Task: estimate the ML-r2SCAN result for amorphous Ge95V5 oxynitride with 5% N (remark: a learned potential made the glass).
Answer: estimated gap with tail states 3.18 eV

Q: What does ML-r2SCAN give for TaNi2Ga on BP(001)?
A: The interface energy per unit area is 1.21 J/m^2.